Within ML-DFT-r2SCAN, a stack with a mixed oxide of praseodymium (50%) and tantalum (50%) between amorphous SiO₂ and amorphous HfO₂ (remark: a learned potential made the glass; this method failed a lab check; the HfO2 is largely crystalline) is found to have a threshold shift of -0.326 V.
an amorphous SiO₂/HfO₂ stack with an oxide layer whose cations are 50% actinium and 50% tin at a combined areal density of 3.6×10¹⁴ cm⁻² was studied in ML-DFT-r2SCAN (remark: a learned potential made the glass; this method failed a lab check; the HfO2 is largely crystalline), where its threshold shift equals -0.401 V.
Within ML-DFT-r2SCAN, amorphous SiO2/HfO2 with an oxide layer of 75% Eu and 25% Ca (remark: a learned potential made the glass; this method failed a lab check; the HfO2 is largely crystalline) is found to have a threshold shift of -0.537 V.
Within ML-DFT-r2SCAN, amorphous SiO2/HfO2 with an oxide layer of 75% Mo and 25% Cs (remark: a learned potential made the glass; this method failed a lab check; the HfO2 is largely crystalline) is found to have a threshold shift of -0.918 V.
amorphous SiO2/HfO2 with an oxide layer of 75% Ge and 25% Dy was studied in ML-DFT-r2SCAN (remark: a learned potential made the glass; this method failed a lab check; the HfO2 is largely crystalline), where its threshold shift equals -0.130 V.
a stack with a mixed oxide of beryllium (75%) and praseodymium (25%) between amorphous SiO₂ and amorphous HfO₂ was studied in ML-DFT-r2SCAN (remark: a learned potential made the glass; this method failed a lab check; the HfO2 is largely crystalline), where its threshold shift equals -0.154 V.
a stack with a mixed oxide of lanthanum (75%) and thallium (25%) between amorphous SiO₂ and amorphous HfO₂ was studied in ML-DFT-r2SCAN (remark: a learned potential made the glass; this method failed a lab check; the HfO2 is largely crystalline), where its threshold shift equals -0.785 V.
an amorphous SiO₂/HfO₂ stack with an oxide layer whose cations are 50% lanthanum and 50% niobium at a combined areal density of 10.9×10¹⁴ cm⁻² was studied in ML-DFT-r2SCAN (remark: a learned potential made the glass; this method failed a lab check; the HfO2 is largely crystalline), where its threshold shift equals -0.374 V.
a stack with a mixed oxide of silver (50%) and strontium (50%) between amorphous SiO₂ and amorphous HfO₂ was studied in ML-DFT-r2SCAN (remark: a learned potential made the glass; this method failed a lab check; the HfO2 is largely crystalline), where its threshold shift equals -1.169 V.
amorphous SiO2/HfO2 with an oxide layer of 75% Tc and 25% Ce was studied in ML-DFT-r2SCAN (remark: a learned potential made the glass; this method failed a lab check; the HfO2 is largely crystalline), where its threshold shift equals -0.306 V.
a stack with a mixed oxide of boron (50%) and europium (50%) between amorphous SiO₂ and amorphous HfO₂ was studied in ML-DFT-r2SCAN (remark: a learned potential made the glass; this method failed a lab check; the HfO2 is largely crystalline), where its threshold shift equals -0.340 V.
a stack with a mixed oxide of germanium (50%) and strontium (50%) between amorphous SiO₂ and amorphous HfO₂ was studied in ML-DFT-r2SCAN (remark: a learned potential made the glass; this method failed a lab check; the HfO2 is largely crystalline), where its threshold shift equals -0.633 V.
amorphous SiO2/HfO2 with an oxide layer of 50% Ge and 50% Ra was studied in ML-DFT-r2SCAN (remark: a learned potential made the glass; this method failed a lab check; the HfO2 is largely crystalline), where its threshold shift equals -0.783 V.
a stack with a mixed oxide of lithium (75%) and magnesium (25%) between amorphous SiO₂ and amorphous HfO₂ was studied in ML-DFT-r2SCAN (remark: a learned potential made the glass; this method failed a lab check; the HfO2 is largely crystalline), where its threshold shift equals -0.750 V.
a stack with a mixed oxide of thorium (75%) and neodymium (25%) between amorphous SiO₂ and amorphous HfO₂ was studied in ML-DFT-r2SCAN (remark: a learned potential made the glass; this method failed a lab check; the HfO2 is largely crystalline), where its threshold shift equals -0.428 V.
Within ML-DFT-r2SCAN, an amorphous SiO₂/HfO₂ stack with an oxide layer whose cations are 50% beryllium and 50% magnesium at a combined areal density of 10.9×10¹⁴ cm⁻² (remark: a learned potential made the glass; this method failed a lab check; the HfO2 is largely crystalline) is found to have a threshold shift of -0.148 V.